Machine-learning estimates for materials that may not exist (not simulated directly):

Compound & Space group & Functional & Remark & Predicted band gap [eV] \\
\hline
cubic As1 Ba1 Ce1 P1 & #216 & ML-DFT-HSE06 & - & 1.1 \\
monoclinic Ag2 Ba3 Ca2 O7 Rb2 & #4 & ML-DFT-HSE06 & - & 3.6 \\
monoclinic Al4 O23 Sm12 & #6 & ML-DFT-HSE06 & 4f levels left out & 2.8 \\
hexagonal O9 Rb1 U3 & #191 & ML-DFT-HSE06 & - & 1.6 \\
monoclinic Ca2 O6 Pa1 Rb3 & #12 & ML-DFT-HSE06 & - & 5.2 \\
LaAlV2O8 & P-3m1 & ML-DFT-HSE06 & - & 4.8 \\
monoclinic Mo4 Ni1 S8 & #11 & ML-DFT-HSE06 & - & 0.2 \\
triclinic As2 C1 O5 & #1 & ML-DFT-HSE06 & - & 5.1 \\
CrVO2ClF & I4/m & ML-DFT-HSE06 & - & 2.7 \\
TlBa2TaO6 & R-3m & ML-G0W0 with spin-orbit coupling & - & 4.0 \\
triclinic C32H28N6NiO4 & #2 & ML-DFT-HSE06 & - & 3.3 \\
monoclinic Ba4 Pb3 Se10 Sn3 & #9 & ML-DFT-HSE06 & - & 1.5 \\
cubic Ba3 Ga2 Mg5 O11 & #216 & an ML model of an optimally tuned hybrid with spin-orbit coupling & - & 6.0 \\
rhombohedral Al1 B2 In1 O6 & #148 & ML-DD-r2SCANH with spin-orbit coupling & - & 7.7 \\
monoclinic Ba1 Cs2 Hf1 Se4 & #10 & ML-DFT-HSE06 & - & 1.6 \\
monoclinic Mo3 N16 Ti4 W1 Zn8 & #6 & ML-GW (G0W0 from r2SCAN) & - & 0.5 \\